# Estimates from a network trained on simulations for real and hypothetical materials

With ML-r2SCAN meta-GGA, we obtain for GeMnS<sub>4</sub>Zr in Imma a transverse sound speed of 2.60 km/s. Calculations on Ag<sub>2</sub>PdSi in P4/mmm with ML-r²SCAN+rVV10 yield an interband ε2 (3 eV) of 8.5. Calculations on Cd<sub>8</sub>Se<sub>7</sub>Te in Cm with ML-r2SCAN meta-GGA yield a Young's modulus of 41.1 GPa. Calculations on CaNi<sub>2</sub>O<sub>6</sub>Te in Pbcn with ML-r²SCAN+U yield a distance to the next valence band of its spin of 0.000 eV. With ML-r²SCAN+rVV10, we obtain for Mn2SiSe3 in Pm a largest spin moment within a sphere of 4.11 μB. Calculations on La2SiO in Pmmn with ML-r²SCAN+rVV10 yield an estimated band gap with spin-orbit coupling of 0.00 eV. With ML-r2SCAN meta-GGA, we obtain for ErHf<sub>6</sub>Ta<sub>3</sub>Zn<sub>3</sub> in Cm a reflectance (550 nm) of 53.3 %. With ML-r2SCAN meta-GGA, we obtain for HfMg<sub>2</sub>O<sub>12</sub>PbTi<sub>3</sub> in P-1 an estimated least direct gap of 2.76 eV. Calculations on the InP/In<sub>0.375</sub>Ga<sub>0.625</sub>As<sub>0.8125</sub>Sb<sub>0.1875</sub> heterojunction on a (110) InP substrate with ML-HSE06+SOC yield an estimated second layer's gap of 0.471 eV. Calculations on Ge<sub>2</sub>Li<sub>4</sub>N<sub>6</sub>Sr<sub>3</sub> in C2/m (at a temperature of 300 K) with ML-r2SCAN meta-GGA yield a lattice thermal conductivity of 2.47 W/(m K). Calculations on Mn4IrRh3 in C2/m with ML-r2SCAN meta-GGA yield a magnetisation of 0.005 T. With ML-r²SCAN+rVV10, we obtain for PSSb<sub>4</sub>Te<sub>2</sub> in P2/m an interband ε2 (1 eV) of 38.4. Calculations on C<sub>3</sub>Sc<sub>2</sub>Sm<sub>2</sub> in C2/m with ML-r2SCAN meta-GGA yield a Poisson ratio of 0.266. Calculations on silicon substituting for aluminum in Al<sub>2</sub>Ba<sub>2</sub>CaP<sub>4</sub> in C2/m with ML-r²SCAN+rVV10 with HSE06 band edges (remark: further charges may be stable) yield a transition level below conduction band (+1/0) of 0.01 eV. With ML-r2SCAN meta-GGA, we obtain for Ir<sub>4</sub>Sc<sub>3</sub>Zr<sub>2</sub> in C2/m an interband ε2 (1.25 eV) of 28.2. With ML-r2SCAN meta-GGA, we obtain for AlTa<sub>2</sub>Ti<sub>6</sub> in C2/m a reflectance (dip in reflectance) of 49.6 %. With ML-r²SCAN+rVV10 with HSE06 band edges, we obtain for the WS<sub>2</sub>(0001) (P6<sub>3</sub>/mmc)/Y<sub>6</sub>WO<sub>12</sub>(10-11) (R-3) interface, lattice match 2 a conduction offset (film less substrate) of -1.53 eV. Calculations on Br<sub>6</sub>InK<sub>2</sub>Pu in P2<sub>1</sub>/c with ML-r²SCAN+U+rVV10 shifted to the HSE06 gap yield an estimated onset above band gap of 0.182 eV. Calculations on AgO<sub>3</sub>W in Cmmm with ML-r²SCAN+U yield a reflectance (633 nm) of 28.9 %. With ML-r²SCAN+rVV10, we obtain for Ru(0001) in contact with C40-type VSi<sub>2</sub>(0001) a spacing of 2.00 Å. Calculations on Cd<sub>3</sub>Cl<sub>24</sub>Cr<sub>3</sub>K<sub>7</sub>V in P4/mbm with ML-r²SCAN+U+rVV10 yield an electron mass (in the ab plane) of 11.8 m_e. Calculations on LiCuCdSiSe4 in I-4 with ML-r²SCAN shifted to the HSE06 gap yield a refractive index at 589 nm of 2.70. With ML-r2SCAN meta-GGA, we obtain for AsSc<sub>2</sub>Sn in R3m a states at Fermi level of 0.375 per eV per atom. Calculations on Al<sub>8</sub>Ru<sub>3</sub>U<sub>5</sub> in P4/mbm with ML-r2SCAN meta-GGA yield a sunlight absorbed by an opaque piece of 40.7 %. Calculations on BaAgH5 in P212121 with ML-HSE06 hybrid DFT yield an estimated least direct gap of 3.37 eV. Calculations on Ca<sub>5</sub>Se<sub>8</sub>Y<sub>3</sub> in R-3m with ML-r2SCAN meta-GGA yield an interband ε2 (1.5 eV) of 1.09. With ML-r2SCAN meta-GGA, we obtain for Cu<sub>2</sub>La<sub>3</sub>Pb<sub>4</sub> in C2/m a permittivity at 633 nm (ε1) of 3.4. With ML-r²SCAN+rVV10, we obtain for PbC<sub>10</sub>N<sub>2</sub>H<sub>8</sub>I<sub>2</sub> in C2/m an elastic constant (C66) of 4.0 GPa. With ML-r2SCAN meta-GGA, we obtain for In<sub>7</sub>PtSr<sub>2</sub> in P-4m2 an interband ε2 (1.5 eV) of 23.5. With ML-r2SCAN meta-GGA, we obtain for BaNiCuP2 in I-4m2 a reflectance (550 nm) of 28.7 %. With ML-r²SCAN+U, we obtain for Cr<sub>2</sub>Mn<sub>3</sub>O<sub>16</sub>W<sub>3</sub> in P-1 a distance to the next valence band of its spin of 0.083 eV. Calculations on NaNH2 in I-4 with ML-r2SCAN meta-GGA yield a hole mass (in the ab plane) of 6.9 m_e.